Surrogate-model predictions

At the surrogate r2SCAN+rVV10 level, Nb(110)/Rb2Te(110) (remark: this method failed a lab check: work of separation) shows a work of separation of 0.81 J/m².

At the surrogate r2SCAN+rVV10 level, Ir(100)/ScPt3(111) shows a work of separation of 4.64 J/m².

At the surrogate r2SCAN+rVV10 level, LaSeF(10-10)/NbFeSb(100) shows a work of separation of 1.16 J/m².

At the surrogate r2SCAN+rVV10 level, ZrIr3(110)/MgNb2O6(100) (remark: this method failed a lab check: work of separation) shows a work of separation of 1.86 J/m².

According to surrogate r2SCAN+rVV10, YB12(100)/cubic La(100) has a work of separation of 3.39 J/m².

At the surrogate r2SCAN+rVV10 level, Cs2P3(001)/MgWO4(010) shows a work of separation of 0.25 J/m².

At the surrogate r2SCAN+rVV10 level, LuPd(110)/MgAu(111) shows a work of separation of 2.33 J/m².

According to surrogate r2SCAN+rVV10, Ti3Ge(101)/Zr3AlN(001) has a work of separation of 3.58 J/m².

At the surrogate r2SCAN+rVV10 level, CaO(100)/AgScSe2(10-14) shows a work of separation of 0.67 J/m².

According to surrogate r2SCAN+rVV10, Ir(001) on Si-ended V3Si(111) (A15 structure) (remark: this method has passed no lab check, and failed one on pairs that react) has a work of separation of 5.8 J/m².

At the surrogate r2SCAN+rVV10 level, PaAs(100)/ScGe(001) shows a work of separation of 1.46 J/m².

At the surrogate r2SCAN+rVV10 level, V3Sb(100)/NaRhO2(10-14) (remark: this method failed a lab check: work of separation) shows a work of separation of 2.77 J/m².

According to surrogate r2SCAN+rVV10, Rh(100)/BaCu2O2(100) (remark: this method failed a lab check: work of separation) has a work of separation of 1.81 J/m².

At the surrogate r2SCAN+rVV10 level, Nb(110)/BaPdS2(110) (remark: this method failed a lab check: work of separation) shows a work of separation of 2.69 J/m².

At the surrogate r2SCAN+rVV10 level, Cmcm CaTi2O4(010) on Pmmn Ag3Sn(100) shows a work of separation of 1.61 J/m².

According to surrogate r2SCAN+rVV10, Ni(111)/Si-ended Mo5Si3(110) (remark: this method has passed no lab check, and failed one on pairs that react) has a work of separation of 4.47 J/m².